At the ML-r²SCAN+rVV10 level, CaSnS3 (P21/c) (remark: without LO-TO splitting) shows a highest optical phonon frequency at Γ of 392 cm⁻¹.